# Neural-network predictions

Compound  Method  Remark  Conduction-edge offset (insulator relative to the semiconductor) [eV]
film of a-YTaO<sub>4</sub> on SiGe<sub>3</sub>  ML-r²SCAN with hybrid band edges  a learned potential made the glass; this method failed a lab check  1.87
film of a-Ta<sub>0.6</sub>La<sub>0.4</sub>O<sub>2.1</sub> on ML WS<sub>2</sub>  ML-r²SCAN with hybrid band edges  a learned potential made the glass; this method failed a lab check  1.88